Estimated by a model fitted to DFT

R-3m PtTe(0001) on P63/mmc PtSb(10-11) by estimated r²SCAN+rVV10 => work of separation 1.09 J m⁻²
cubic Au (100)/orthorhombic LaYO<sub>3</sub> (100) by estimated r²SCAN+rVV10 (remark: this method failed a lab check: work of separation) => work of separation 1.07 J m⁻²
cubic Na<sub>3</sub>OCl (110)/hexagonal NaO (10-10) by estimated r²SCAN+rVV10 => work of separation 1.21 J m⁻²
tetragonal NbAs (101)/orthorhombic Nb<sub>2</sub>B<sub>3</sub> (010) by estimated r²SCAN+rVV10 => work of separation 3.48 J m⁻²
film of Os (0001) on MoSi-terminated Mo<sub>3</sub>Si (001) by estimated r²SCAN+rVV10 (remark: this method has passed no lab check, and failed one on pairs that react) => work of separation 4.93 J m⁻²
hexagonal NbAu<sub>2</sub> (11-20)/orthorhombic Ni<sub>2</sub>Ge (100) by estimated r²SCAN+rVV10 => work of separation 3.05 J m⁻²
GaSe (0001) (P6<sub>3</sub>/mmc)/rhombohedral YI<sub>3</sub> (0001) by estimated r²SCAN+rVV10 => work of separation 0.19 J m⁻²
cubic LaSe (100)/cubic CdSe (100) by estimated r²SCAN+rVV10 (remark: this method failed a lab check: work of separation) => work of separation 1.14 J m⁻²
rhombohedral RbSmS<sub>2</sub> (0001)/tetragonal BaWO<sub>4</sub> (101) by estimated r²SCAN+rVV10 => work of separation 0.62 J m⁻²
film of Ga (010) on SrMoO<sub>4</sub> (112) by estimated r²SCAN+rVV10 (remark: this method failed a lab check: a work of adhesion's change between two substrates) => work of separation 0.66 J m⁻²
Pm-3m NdCd(111) on P63/mmc WS2(0001) by estimated r²SCAN+rVV10 (remark: this method failed a lab check: work of separation) => work of separation 1.31 J m⁻²
P-31m PbSb2O6(10-12) on Cmce Bi2TeO6(010) by estimated r²SCAN+rVV10 => work of separation 1.63 J m⁻²
Pm-3m YZn(100) on P4/mbm Nb3B2(111) by estimated r²SCAN+rVV10 => work of separation 3.47 J m⁻²
cubic Au (111)/trigonal GeO<sub>2</sub> (01-11) by estimated r²SCAN+rVV10 (remark: this method failed a lab check: work of separation) => work of separation 1.28 J m⁻²
V(110) on ZrSi(210) (FeB structure) by estimated r²SCAN+rVV10 (remark: this method has passed no lab check, and failed one on pairs that react) => work of separation 3.8 J m⁻²
tetragonal MoSi<sub>2</sub> (001)/cubic V<sub>3</sub>Si (100) by estimated r²SCAN+rVV10 => work of separation 4.45 J m⁻²
P63/mmc Ta2GaC(0001) on Fd-3m YPt2(111) by estimated r²SCAN+rVV10 => work of separation 5.01 J m⁻²
film of Al<sub>3</sub>Sc (111) on NbO (110) by estimated r²SCAN+rVV10 (remark: this method has passed no lab check, and failed one on pairs that react) => work of separation 2.81 J m⁻²
orthorhombic Pd<sub>3</sub>S (001)/tetragonal CuGaS<sub>2</sub> (110) by estimated r²SCAN+rVV10 (remark: this method failed a lab check: work of separation) => work of separation 1.36 J m⁻²
Pb(111) on TiAl-ended Ti3AlC(111) (antiperovskite structure) by estimated r²SCAN+rVV10 (remark: this method has passed no lab check, and failed one on pairs that react) => work of separation 2.15 J m⁻²
Fm-3m Cu(111) on P21/c Ba2Bi2O5(10-1) by estimated r²SCAN+rVV10 (remark: this method failed a lab check: work of separation) => work of separation 0.76 J m⁻²
cubic Pt (100)/orthorhombic Pb<sub>3</sub>O<sub>4</sub> (100) by estimated r²SCAN+rVV10 (remark: this method failed a lab check: work of separation) => work of separation 1.5 J m⁻²
tetragonal Nb<sub>5</sub>Te<sub>4</sub> (100)/trigonal BaSb<sub>2</sub>O<sub>6</sub> (10-12) by estimated r²SCAN+rVV10 (remark: this method failed a lab check: work of separation) => work of separation 0.96 J m⁻²
trigonal CaMg<sub>2</sub>Bi<sub>2</sub> (0001)/hexagonal Na<sub>3</sub>P (0001) by estimated r²SCAN+rVV10 => work of separation 1.21 J m⁻²
P-31c Ti6O(0001) on F-43m CuI(111)A by estimated r²SCAN+rVV10 (remark: this method failed a lab check: work of separation) => work of separation 1.48 J m⁻²
Fm-3m ZrB12(111) on Fm-3m Ir(100) by estimated r²SCAN+rVV10 => work of separation 5.69 J m⁻²
P63mc CdSe(11-20) on I-43d Sc4C3(100) by estimated r²SCAN+rVV10 => work of separation 1.56 J m⁻²
cubic ThGe (100)/W (100) (Pm-3n) by estimated r²SCAN+rVV10 => work of separation 3.45 J m⁻²
hexagonal Ru (10-11)/monoclinic Ta<sub>2</sub>O<sub>5</sub> (100) by estimated r²SCAN+rVV10 (remark: this method failed a lab check: work of separation) => work of separation 1.62 J m⁻²
hexagonal PdTe (10-10)/hexagonal V<sub>2</sub>GaC (10-10) by estimated r²SCAN+rVV10 => work of separation 1.27 J m⁻²
cubic BaZrO<sub>3</sub> (110)/cubic CaS (100) by estimated r²SCAN+rVV10 => work of separation 0.78 J m⁻²
cubic LaSn<sub>3</sub> (110)/tetragonal Zr<sub>3</sub>Te (110) by estimated r²SCAN+rVV10 => work of separation 2.96 J m⁻²